RbAcSiO4 (space group P21/m) | ML-r2SCAN with spin–orbit coupling | CB spin-splitting coefficient α 0.0000 eV Å